ML-r²SCAN+rVV10 gives Er1 Pd3 S5 Tm1 (Pm-3n, cubic) a bulk over shear modulus of 4.1.